Neural-network predictions for known or invented materials

Calculations on melt-quenched amorphous Ge–Sb–Se (18 at.% Ge, 33 at.% Sb and 49 at.% Se) with ML-r2SCAN with HSE06's shift (remark: a learned potential made the glass; this method failed a lab check) yield an estimated optical band gap Eg from the Tauc plot of 0.9 eV.
With ML-r2SCAN with HSE06's shift, we obtain for amorphous Si11Te73Se16 (remark: a learned potential made the glass; this method failed a lab check) an estimated optical band gap Eg from the Tauc plot of 0.7 eV.
Calculations on amorphous Ge52Si25W14Sn9 oxide with ML-r2SCAN with HSE06's shift (remark: a learned potential made the glass; this method failed a lab check) yield an estimated optical band gap Eg from the Tauc plot of 4.7 eV.
With ML-r2SCAN with HSE06's shift, we obtain for melt-quenched amorphous GeSiBON (23 at.% Ge, 10.9 at.% Si, 6.5 at.% B, 23.9 at.% O and 35.8 at.% N) (remark: a learned potential made the glass; this method failed a lab check) an estimated optical band gap Eg from the Tauc plot of 3.6 eV.
Calculations on amorphous Ti57Te43 with ML-r2SCAN with HSE06's shift (remark: a learned potential made the glass; this method failed a lab check) yield an estimated optical band gap Eg from the Tauc plot of 2.1 eV.
With ML-r2SCAN with HSE06's shift, we obtain for melt-quenched amorphous tantalum lanthanum silicon oxide (La/(Ta+La+Si) = 0.38, Si/(Ta+La+Si) = 0.06) (remark: a learned potential made the glass; this method failed a lab check) an estimated optical band gap Eg from the Tauc plot of 5.0 eV.
With ML-r2SCAN with HSE06's shift, we obtain for amorphous Ba52Zr48 oxide (remark: a learned potential made the glass; this method failed a lab check) an estimated optical band gap Eg from the Tauc plot of 5.1 eV.
With ML-r2SCAN with HSE06's shift, we obtain for melt-quenched amorphous silicon boron yttrium oxide (B/(Si+B+Y) = 0.11, Y/(Si+B+Y) = 0.09) (remark: a learned potential made the glass; this method failed a lab check) an estimated optical band gap Eg from the Tauc plot of 6.9 eV.
Calculations on melt-quenched amorphous SiAlYON (27.2 at.% Si, 8 at.% Al, 4.8 at.% Y, 32.4 at.% O and 27.6 at.% N) with ML-r2SCAN with HSE06's shift (remark: a learned potential made the glass; this method failed a lab check) yield an estimated optical band gap Eg from the Tauc plot of 4.9 eV.
Calculations on melt-quenched amorphous boron sodium silicon zinc oxide (Na/(B+Na+Si+Zn) = 0.12, Si/(B+Na+Si+Zn) = 0.09, Zn/(B+Na+Si+Zn) = 0.07) with ML-r2SCAN with HSE06's shift (remark: a learned potential made the glass; this method failed a lab check) yield an estimated optical band gap Eg from the Tauc plot of 6.6 eV.
With ML-r2SCAN with HSE06's shift, we obtain for melt-quenched amorphous TeTiON (25.9 at.% Te, 10.1 at.% Ti, 48 at.% O and 16 at.% N) (remark: a learned potential made the glass; this method failed a lab check) an estimated optical band gap Eg from the Tauc plot of 3.0 eV.
With ML-r2SCAN with HSE06's shift, we obtain for amorphous Hf45Ti39W10Al6 oxide (remark: a learned potential made the glass; this method failed a lab check) an estimated optical band gap Eg from the Tauc plot of 4.1 eV.
With ML-r2SCAN with HSE06's shift, we obtain for amorphous Zr41Hf30Y17Ta12 oxide (remark: a learned potential made the glass; this method failed a lab check) an estimated optical band gap Eg from the Tauc plot of 5.0 eV.
Calculations on amorphous La41Hf39Si11Ba9 oxynitride with 20% N with ML-r2SCAN with HSE06's shift (remark: a learned potential made the glass; this method failed a lab check) yield an estimated optical band gap Eg from the Tauc plot of 3.9 eV.
With ML-r2SCAN with HSE06's shift, we obtain for melt-quenched amorphous tantalum indium barium oxide (In/(Ta+In+Ba) = 0.37, Ba/(Ta+In+Ba) = 0.23) (remark: a learned potential made the glass; this method failed a lab check) an estimated optical band gap Eg from the Tauc plot of 4.4 eV.
With ML-r2SCAN with HSE06's shift, we obtain for melt-quenched amorphous titanium strontium oxide (Sr/(Ti+Sr) = 0.45) (remark: a learned potential made the glass; this method failed a lab check) an estimated optical band gap Eg from the Tauc plot of 4.6 eV.
With ML-r2SCAN with HSE06's shift, we obtain for melt-quenched amorphous Hf–Ti–Te–Se (27 at.% Hf, 21 at.% Ti, 28 at.% Te and 24 at.% Se) (remark: a learned potential made the glass; this method failed a lab check) an estimated optical band gap Eg from the Tauc plot of 2.1 eV.
Calculations on melt-quenched amorphous Ga–Te (37 at.% Ga and 63 at.% Te) with ML-r2SCAN with HSE06's shift (remark: a learned potential made the glass; this method failed a lab check) yield an estimated optical band gap Eg from the Tauc plot of 0.9 eV.
With ML-r2SCAN with HSE06's shift, we obtain for melt-quenched amorphous hafnium boron oxide (B/(Hf+B) = 0.06) (remark: a learned potential made the glass; this method failed a lab check) an estimated optical band gap Eg from the Tauc plot of 5.5 eV.
With ML-r2SCAN with HSE06's shift, we obtain for amorphous Na47Zr29Hf24 oxide (remark: a learned potential made the glass; this method failed a lab check) an estimated optical band gap Eg from the Tauc plot of 5.2 eV.
With ML-r2SCAN with HSE06's shift, we obtain for melt-quenched amorphous boron germanium hafnium oxide (Ge/(B+Ge+Hf) = 0.47, Hf/(B+Ge+Hf) = 0.05) (remark: a learned potential made the glass; this method failed a lab check) an estimated optical band gap Eg from the Tauc plot of 5.7 eV.
Calculations on melt-quenched amorphous Ge–Si–S (29 at.% Ge, 63 at.% Si and 8 at.% S) with ML-r2SCAN with HSE06's shift (remark: a learned potential made the glass; this method failed a lab check) yield an estimated optical band gap Eg from the Tauc plot of 1.1 eV.
With ML-r2SCAN with HSE06's shift, we obtain for melt-quenched amorphous hafnium titanium strontium oxide (Ti/(Hf+Ti+Sr) = 0.23, Sr/(Hf+Ti+Sr) = 0.15) (remark: a learned potential made the glass; this method failed a lab check) an estimated optical band gap Eg from the Tauc plot of 4.5 eV.
With ML-r2SCAN with HSE06's shift, we obtain for melt-quenched amorphous indium zinc tin silicon oxide (Zn/(In+Zn+Sn+Si) = 0.24, Sn/(In+Zn+Sn+Si) = 0.22, Si/(In+Zn+Sn+Si) = 0.21) (remark: a learned potential made the glass; this method failed a lab check) an estimated optical band gap Eg from the Tauc plot of 2.7 eV.